Q: What does ML-r2SCAN+rVV10 give for amorphous La35Pd29Y20Hf16 oxide (remark: a learned potential made the glass)?
A: The density is 6.63 g/cc.

Q: What does ML-r2SCAN+rVV10 give for amorphous 53P2O5-47Y2O3 (mol%) (remark: a learned potential made the glass)?
A: The density is 3.88 g/cc.

Q: What does ML-r2SCAN+rVV10 give for a-Ge40Se49Te11 (remark: a learned potential made the glass)?
A: The density is 4.64 g/cc.

Task: estimate the ML-r2SCAN+rVV10 result for amorphous B41As39Y20 oxide (remark: a learned potential made the glass).
Answer: density 3.73 g/cc

Q: What does ML-r2SCAN give for a-P52B31Hf17 (remark: a learned potential made the glass)?
A: The density is 6.14 g/cc.

Task: estimate the ML-r2SCAN+rVV10 result for amorphous Ge40As37Se23 (remark: a learned potential made the glass).
Answer: density 4.89 g/cc

Q: What does ML-r2SCAN+rVV10 give for amorphous 63SnO2-30.1Ga2O3-6.8In2O3 (mol%) (remark: a learned potential made the glass)?
A: The density is 6.16 g/cc.

Task: estimate the ML-r2SCAN+rVV10 result for a-Ge21As8Se71 (remark: a learned potential made the glass).
Answer: density 4.16 g/cc

Q: What does ML-r2SCAN+rVV10 give for amorphous 83ZrO2-17Al2O3 (mol%) (remark: a learned potential made the glass)?
A: The density is 4.97 g/cc.

Task: estimate the ML-r2SCAN+rVV10 result for a-Ta0.75Mg0.25O1.318N0.538 (remark: a learned potential made the glass).
Answer: density 7.73 g/cc

Task: estimate the ML-r2SCAN+rVV10 result for a-As39Se23S38 (remark: a learned potential made the glass).
Answer: density 3.60 g/cc

Q: What does ML-r2SCAN give for amorphous Co92Zr8 alloy (remark: a learned potential made the glass)?
A: The density is 8.67 g/cc.

Q: What does ML-r2SCAN give for amorphous Fe75Zr25 alloy (remark: a learned potential made the glass)?
A: The density is 7.39 g/cc.

Task: estimate the ML-r2SCAN+rVV10 result for amorphous Mo59Si41 oxynitride with 50% N (remark: a learned potential made the glass).
Answer: density 4.68 g/cc

Task: estimate the ML-r2SCAN+rVV10 result for amorphous Si60W40 oxynitride with 6% N (remark: a learned potential made the glass).
Answer: density 3.91 g/cc

Q: What does ML-r2SCAN+rVV10 give for amorphous 69.3HfO2-25.5Sc2O3-5.2La2O3 (mol%) (remark: a learned potential made the glass)?
A: The density is 7.25 g/cc.

Task: estimate the ML-r2SCAN+rVV10 result for amorphous 51Nb2O5-41.3Ta2O5-7.7WO3 (mol%) (remark: a learned potential made the glass).
Answer: density 5.52 g/cc

Q: What does ML-r2SCAN+rVV10 give for amorphous 70.9TiO2-16.3Al2O3-12.8ZrO2 (mol%) (remark: a learned potential made the glass)?
A: The density is 3.96 g/cc.

Task: estimate the ML-r2SCAN result for amorphous Fe71B16Co13 alloy (remark: a learned potential made the glass).
Answer: density 7.57 g/cc

Q: What does ML-r2SCAN give for a-Te48Fe17B31Ga4 (remark: a learned potential made the glass)?
A: The density is 5.39 g/cc.

Task: estimate the ML-r2SCAN+rVV10 result for a-Si0.44Al0.32B0.24O1.316N0.269 (remark: a learned potential made the glass).
Answer: density 2.48 g/cc

Task: estimate the ML-r2SCAN+rVV10 result for amorphous As15Te76Se9 (remark: a learned potential made the glass).
Answer: density 5.51 g/cc

Task: estimate the ML-r2SCAN+rVV10 result for amorphous Zr93Ge4La3 oxide (remark: a learned potential made the glass).
Answer: density 5.51 g/cc

Q: What does ML-r2SCAN+rVV10 give for a-Zn9As11Se72Te8 (remark: a learned potential made the glass)?
A: The density is 4.53 g/cc.